hexagonal Cu3 Rh1 Sb2 Sc3 in No. 189 was studied in ML-r²SCAN, where its 550 nm reflectance equals 45.5 %. Within ML-r²SCAN, Sc3SnB5 in P-4n2 is found to have a 550 nm reflectance of 45.0 %. orthorhombic Ni4 Y1 in No. 74 was studied in ML-r²SCAN, where its 550 nm reflectance equals 60.6 %. rhombohedral Ba2 Fe1 Ge2 in No. 166 was studied in ML-r²SCAN, where its 550 nm reflectance equals 39.9 %. Within ML-r²SCAN, orthorhombic Au4 Ca4 Ir3 in No. 71 is found to have a 550 nm reflectance of 51.5 %. Within ML-r²SCAN, monoclinic Mg11 Pt1 Sc1 in No. 12 is found to have a 550 nm reflectance of 70.6 %. Sc4Pd2CuAg in R-3m was studied in ML-r²SCAN, where its 550 nm reflectance equals 35.6 %. orthorhombic Pr2 Zn3 in No. 63 was studied in ML-r²SCAN, where its 550 nm reflectance equals 55.5 %. tetragonal As1 Cu1 Si1 V1 in No. 129 was studied in ML-r²SCAN, where its 550 nm reflectance equals 50.6 %. Within ML-r²SCAN, monoclinic Co1 Cr1 Nb6 Te2 in No. 12 is found to have a 550 nm reflectance of 55.6 %. Within ML-r²SCAN, NdNiMo in P-62m is found to have a 550 nm reflectance of 60.2 %. Within ML-r²SCAN, tetragonal Pd4 Si1 Sn3 Sr2 in No. 115 is found to have a 550 nm reflectance of 67.1 %. monoclinic Au8 Si3 Y3 in No. 12 was studied in ML-r²SCAN, where its 550 nm reflectance equals 54.4 %. Within ML-r2SCAN+rVV10, cubic Cr1 P1 in No. 225 is found to have a 550 nm reflectance of 46.8 %. Within ML-r²SCAN, orthorhombic ordered Sn1.5Si0.5S in No. 71 is found to have a 550 nm reflectance of 57.7 %. rhombohedral In2 Nb1 Ta4 in No. 166 was studied in ML-r²SCAN, where its 550 nm reflectance equals 52.8 %. orthorhombic Ba3 Cr2 Ge2 in No. 71 was studied in ML-r²SCAN, where its 550 nm reflectance equals 42.5 %. Within ML-r²SCAN, monoclinic Ag2 Mn2 Sr1 in No. 12 is found to have a 550 nm reflectance of 54.6 %. orthorhombic Ag1 Se1 Y2 in No. 63 was studied in ML-r²SCAN, where its 550 nm reflectance equals 45.2 %. Within ML-r²SCAN, tetragonal Au1 In1 Zn1 in No. 131 is found to have a 550 nm reflectance of 69.3 %. monoclinic Mn1 Pb6 Ti5 in No. 12 was studied in ML-r²SCAN, where its 550 nm reflectance equals 53.7 %. Ca3Ba4As4 in Immm was studied in ML-r²SCAN, where its 550 nm reflectance equals 31.3 %. Within ML-r²SCAN, Ba2MgPd4Ga3 in P-4m2 is found to have a 550 nm reflectance of 61.1 %. tetragonal Ag1 Ru3 Y4 in No. 123 was studied in ML-r²SCAN, where its 550 nm reflectance equals 47.2 %.